Estimated by a model fitted to DFT

[ML-estimated DFT-HSE06] α-Al2O3, substitutional carbon on the aluminum site complexed with an oxygen antisite on the aluminum site (remark: shallow levels aren't counted): acceptor level (1-/0) above Ev = 4.16 eV